Task: estimate the ML-HSEsol result for orthorhombic SrCaPtB2O7 (space group Cmm2, no. 35).
Answer: estimated band gap 2.90 eV

Q: What does ML-HSE give for orthorhombic Dy2Cu2SiO6 (space group Pbcn, no. 60) (remark: 4f levels left out)?
A: The estimated band gap is 3.64 eV.

Task: estimate the ML-HSE result for orthorhombic Er2ZnSe4 (space group Pnma, no. 62) (remark: 4f levels left out).
Answer: estimated band gap 2.72 eV

Q: What does ML-HSE give for triclinic Y6Ta4Zn6GeN18 (space group P1, no. 1)?
A: The estimated band gap is 3.06 eV.

Task: estimate the ML-HSE result for trigonal PbAl3Sn3TaO14 (space group P3_121, no. 152).
Answer: estimated band gap 4.16 eV

Q: What does ML-HSE give for orthorhombic Y3Zn6CS2F9 (space group Cmm2, no. 35)?
A: The estimated band gap is 1.79 eV.

Task: estimate the ML-HSE result for monoclinic Sc2SiTe5 (space group C2/m, no. 12).
Answer: estimated band gap 0.74 eV

Task: estimate the ML-HSE result for RbWO3 (space group P63/mmc).
Answer: estimated band gap 0.03 eV

Task: estimate the ML-GW (G0W0@r²SCAN) result for trigonal NaLiGeF6 (space group P312, no. 149).
Answer: estimated band gap 11.26 eV

Q: What does ML-HSE give for BaCaSiS4 (space group P21/m)?
A: The estimated band gap is 3.78 eV.

Task: estimate the ML-HSE result for monoclinic La2Y2AlGe4Ru (space group C2/m, no. 12).
Answer: estimated band gap 0.00 eV

Q: What does ML-HSE give for Ca16Ti15WO48 (space group I4mm)?
A: The estimated band gap is 0.73 eV.

Q: What does ML-DD-r²SCANH with spin-orbit coupling give for (ClO2)GeF5 (space group R-3m)?
A: The estimated band gap is 7.54 eV.

Task: estimate the ML-HSE result for monoclinic Y2RuTe2 (space group C2/m, no. 12).
Answer: estimated band gap 0.00 eV

Q: What does ML-HSE give for triclinic Ca4AsRuV6O22 (space group P1, no. 1)?
A: The estimated band gap is 2.14 eV.

Q: What does ML-HSE give for triclinic TbPO4·H2O (space group P-1, no. 2) (remark: 4f levels left out)?
A: The estimated band gap is 7.50 eV.